Machine-learning estimates, not calculations

We ran estimated HSE06 on Be$_{\mathrm{i}}$–Cr$_{\mathrm{i}}$ in gallium(III) nitride and found that its binding energy of the complex (positive if bound) for Fermi energy at mid-gap is -0.53 eV.
When the W–vacancy pair moving on the Si sublattice in C54 titanium disilicide is calculated with ML-predicted r2SCAN, the migration barrier is 1.71 eV.
When Ni$_{\mathrm{Ge}}$–N$_{\mathrm{i}}$ in quartz-type germanium oxide is calculated with surrogate HSE06, the binding energy of the complex (positive if bound) for Ni$_{\mathrm{Ge}}^{-1}$ + N$_{\mathrm{i}}^{+1}$ ⇌ (Ni$_{\mathrm{Ge}}$–N$_{\mathrm{i}}$)$^{0}$ is 2.76 eV.
When Mg$_{\mathrm{Zr}}$–Sb$_{\mathrm{Zr}}$ in monoclinic zirconium oxide (P2$_{1}$/c, no. 14) is calculated with estimated HSE06, the binding energy of the complex (positive if bound) for Fermi energy at mid-gap is 0.56 eV.
When C$_{\mathrm{O}}$–Sn$_{\mathrm{Al}}$ in α-aluminium oxide (R$\bar{3}$c, no. 167) is calculated with estimated HSE06, the binding energy of the complex (positive if bound) for C$_{\mathrm{O}}^{+6}$ + Sn$_{\mathrm{Al}}^{+1}$ ⇌ (C$_{\mathrm{O}}$–Sn$_{\mathrm{Al}}$)$^{+7}$ is -3.04 eV.
We ran estimated HSE06 on Mg on B's site next to interstitial Fe in h-BN (P63/mmc) and found that its binding energy of the complex (positive if bound) for neutral pair from neutral constituents is 3.9 eV.
When P$_{\mathrm{C}}$–Te$_{\mathrm{C}}$ in 4H-silicon carbide is calculated with surrogate HSE06, the binding energy of the complex (positive if bound) for P$_{\mathrm{C}}^{+1}$ + Te$_{\mathrm{C}}^{0}$ ⇌ (P$_{\mathrm{C}}$–Te$_{\mathrm{C}}$)$^{+1}$ is -0.13 eV.
We ran surrogate HSE06 on Lu on Hf's site next to interstitial N in monoclinic HfO2 (P21/c) and found that its binding energy of the complex (positive if bound) for Fermi energy at the conduction band edge is -0.39 eV.
When Mn$_{\mathrm{Sn}}$–Ta$_{\mathrm{Sn}}$ in rutile stannic oxide (P4$_{2}$/mnm, no. 136) is calculated with estimated HSE06, the binding energy of the complex (positive if bound) for Mn$_{\mathrm{Sn}}^{-1}$ + Ta$_{\mathrm{Sn}}^{+1}$ ⇌ (Mn$_{\mathrm{Sn}}$–Ta$_{\mathrm{Sn}}$)$^{0}$ is 0.79 eV.
When Mg on Ga's site next to a vacancy of Ga in zinc-blende GaP (F-43m) is calculated with surrogate HSE06, the binding energy of the complex (positive if bound) for Mg$_{\mathrm{Ga}}^{-1}$ + Va$_{\mathrm{Ga}}^{-3}$ ⇌ (Mg$_{\mathrm{Ga}}$–Va$_{\mathrm{Ga}}$)$^{-4}$ is -0.94 eV.
When P$_{\mathrm{Te}}$–Ta$_{\mathrm{Cd}}$ in cadmium telluride is calculated with ML-estimated HSE06, the binding energy of the complex (positive if bound) for neutral pair from neutral constituents is 2.01 eV.
We ran ML-HSE06 on Mg$_{\mathrm{Ti}}$–C$_{\mathrm{i}}$ in anatase (titania) and found that its binding energy of the complex (positive if bound) for Mg$_{\mathrm{Ti}}^{-2}$ + C$_{\mathrm{i}}^{+1}$ ⇌ (Mg$_{\mathrm{Ti}}$–C$_{\mathrm{i}}$)$^{-1}$ is 0.6 eV.
When Na on Mo's site next to W on Mo's site in 2H-MoS2 (P63/mmc) is calculated with ML-estimated HSE06, the binding energy of the complex (positive if bound) for Fermi energy at the conduction band edge is -0.05 eV.
When the Ta–vacancy pair moving on the B sublattice in zinc-blende boron arsenide (q = -1) is calculated with estimated HSE06, the migration barrier is 3.91 eV.
We ran ML-predicted HSE06 on W$_{\mathrm{i}}$ diffusion in β-gallia (q = +3) and found that its migration barrier is 1.5 eV.
We ran ML-predicted HSE06 on Ge$_{\mathrm{Y}}$–K$_{\mathrm{i}}$ in cubic yttrium(III) oxide (remark: shallow levels aren't counted) and found that its transition level ε(+2/0) measured from the VBM is 3.41 eV.
We ran ML-estimated HSE06 on As on O's site next to Ti on La's site in hexagonal La2O3 (P-3m1) (remark: shallow levels aren't counted) and found that its transition level ε(0/−1) measured from the VBM is 4.17 eV.
We ran estimated HSE06 on Bi on Si's site next to interstitial Li in diamond cubic Si (Fd-3m) (remark: shallow levels aren't counted) and found that its transition level ε(+2/+1) measured from the VBM is 0.78 eV.
When Be on Si's site next to interstitial F in α-quartz SiO2 (P3221) is calculated with ML-HSE06, the binding energy of the complex (positive if bound) for Be$_{\mathrm{Si}}^{0}$ + F$_{\mathrm{i}}^{0}$ ⇌ (Be$_{\mathrm{Si}}$–F$_{\mathrm{i}}$)$^{0}$ is 1.95 eV.
We ran estimated HSE06 on Hf$_{\mathrm{Si}}$–Sn$_{\mathrm{Si}}$ in β-silicon nitride and found that its binding energy of the complex (positive if bound) for neutral pair from neutral constituents is -0.1 eV.
We ran ML-predicted HSE06 on B$_{\mathrm{C}}$–Ni$_{\mathrm{i}}$ in cubic diamond (carbon) (remark: shallow levels aren't counted) and found that its transition level ε(+1/0) measured down from the CBM is 5.06 eV.
When Ga$_{\mathrm{i}}$ diffusion in bixbyite indium sesquioxide (q = +3) is calculated with ML-r2SCAN, the migration barrier is 1.01 eV.
We ran estimated HSE06 on Cr on Si's site next to P on Ge's site in zinc-blende SiGe (F-43m) (an ordered alloy) and found that its binding energy of the complex (positive if bound) for Cr$_{\mathrm{Si}}^{0}$ + P$_{\mathrm{Ge}}^{+1}$ ⇌ (Cr$_{\mathrm{Si}}$–P$_{\mathrm{Ge}}$)$^{+1}$ is 0.4 eV.
We ran surrogate r2SCAN on Ga$_{\mathrm{i}}$ diffusion in bulk 2H-tungsten diselenide (q = -1) and found that its migration barrier is 1.23 eV.
We ran ML-r2SCAN on the S–vacancy pair moving on the Nb sublattice in niobium metal and found that its migration barrier is 1.1 eV.
When Ge$_{\mathrm{Hf}}$–Y$_{\mathrm{Hf}}$ in HZO (Pc, no. 7) (an ordered alloy) is calculated with ML-HSE06, the binding energy of the complex (positive if bound) for Ge$_{\mathrm{Hf}}^{-2}$ + Y$_{\mathrm{Hf}}^{-1}$ ⇌ (Ge$_{\mathrm{Hf}}$–Y$_{\mathrm{Hf}}$)$^{-3}$ is -0.18 eV.
We ran ML-HSE06 on As$_{\mathrm{N}}$–K$_{\mathrm{i}}$ in aluminum nitride (remark: shallow levels aren't counted) and found that its transition level ε(+2/+1) measured from the VBM is 0.81 eV.
We ran ML-HSE06 on Sc on W's site next to Ta on W's site in 2H-WS2 (P63/mmc) and found that its binding energy of the complex (positive if bound) for Sc$_{\mathrm{W}}^{-1}$ + Ta$_{\mathrm{W}}^{-1}$ ⇌ (Sc$_{\mathrm{W}}$–Ta$_{\mathrm{W}}$)$^{-2}$ is -0.6 eV.
We ran ML-estimated HSE06 on Cl$_{\mathrm{N}}$–Ga$_{\mathrm{O}}$ in sinoite (disilicon dinitride oxide) and found that its binding energy of the complex (positive if bound) for neutral pair from neutral constituents is 2.59 eV.
When Mg migration by the interstitial mechanism in GaAs (F-43m) (zinc-blende, charge 0) is calculated with ML-estimated r2SCAN, the migration barrier is 1.17 eV.
When the B–vacancy pair moving on the Ir sublattice in iridium is calculated with surrogate r2SCAN, the migration barrier is 1.54 eV.
When Fe$_{\mathrm{i}}$ diffusion in rhombohedral lithium tantalate (q = 0) is calculated with surrogate r2SCAN, the migration barrier is 0.76 eV.